Estimates, from a fitted model

Columns: ML-estimated hardness H [GPa]; ML-estimated linear thermal expansion coefficient [10⁻⁶/K]; ML-estimated shear modulus G [GPa]; ML-estimated Debye temperature Θ_D [K]; ML-estimated volume modulus [GPa]
La4Mg5Si6 [Cmc21] 5.1 13.0 48.9 386 67
HMnSi₂ 8.9 10.2 83 627 123
CrGe₂ 4.87 17.8 85 467 118
Cu₈.₂₂₉Pd₁.₆₂₅Sn₃.₀₉₆In₀.₀₅ 5.3 18.0 42.5 280 119
PrSiAg 3.75 12.3 46.1 300 85
SiCo₄C₄ [P6₃mc] 11.8 8.8 100 588 221
Ta₀.₉₂Cu₀.₀₈ 4.54 7.1 73 265 201
CoPbI2O8 3.26 19.3 25.2 247 51